# Output of a DFT surrogate for materials that may not exist (not first-principles results)

Formula; Theory; Remark; φ_Bn [eV]
Pt2Te3 contact on Ga2AsSb(001); ML-r²SCAN with HSE06 band edges; this method failed a lab check; 0.37
RhTe contact on c-BN(001); ML-r²SCAN with HSE06 band edges; this method failed a lab check; 3.53
Ti2In5 contact on AlGaN2(000-1); ML-r²SCAN with HSE06 band edges; this method failed a lab check; 1.77
TaPd3 on H-terminated diamond(110); ML-r²SCAN with HSE06 band edges; this method failed a lab check; 4.87
TiRe on GaAs(110); ML-r²SCAN with HSE06 band edges; this method failed a lab check; 0.46
YPt2 contact on GaAs(001); ML-r²SCAN with HSE06 band edges; this method failed a lab check; 0.38
ZrIr2 contact on β-Ga2O3(-201); ML-r²SCAN with HSE06 band edges; this method failed a lab check; -0.07
Ca on AlGaN2(000-1); ML-r²SCAN with HSE06 band edges; this method failed a lab check; 2.03